Estimates, from a fitted model

For each compound: ML-estimated band gap [electron volts]; ML-estimated static dielectric constant ε(0)
InCoTe: 0.46 28.6
Sn9ZnMnSb2N16: 1.60 17.7
SnBeP2: 1.63 11.5
NaH3Te2O6: 4.17 9.2
CsPHgSe3: 2.14 10.3
Ba2GeS2Te2: 1.71 12.3
LuZn2NO2: 2.72 13.7
Mn2Na12S14Sn3: 2.29 9.6
Sb2Se2.7S0.3: 1.17 87
Ag7Al3Hf2S12: 2.26 10.9
CaHo2CuO5: 2.39 15.8
Ru2Ba6SN6: 0.50 19.4
P0.9Sb0.1: 0.57 16.0
Ru3Zn2S8: 0.71 14.4
CsInSn2Se3.6S2.4: 2.14 11.3
Li3Fe1.92V0.08SbO6: 2.04 14.4
K6TlSb4Cl19: 2.85 13.5
CeCa3Si3N7: 3.31 15.3
LiCo2As0.6P0.4O4: 3.03 8.9
OsLiSrBaO6: 0.71 19.7
SPRh: 1.38 18.4
Ca0.96Ba0.04Cl2: 7.62 6.7
GdEu3S3: 1.07 14.0
PrRbP4O12: 7.26 7.3